{"compound": "amorphous Si₀.₇₅Al₀.₂₅O₀.₄₃₂N₀.₉₆₂", "method": "ML-r2SCAN", "remark": "a learned potential made the glass", "static dielectric constant ε0": 8.1}
{"compound": "amorphous Sb₃₃Se₁₀S₅₇ (at.%)", "method": "ML-r2SCAN", "remark": "a learned potential made the glass", "static dielectric constant ε0": 19.6}
{"compound": "amorphous Si88Te12 oxynitride with 65% N", "method": "ML-r2SCAN", "remark": "a learned potential made the glass", "static dielectric constant ε0": 8.1}
{"compound": "amorphous In₁₂As₅₁Te₃₇ (at.%)", "method": "ML-r2SCAN", "remark": "a learned potential made the glass", "static dielectric constant ε0": 22.8}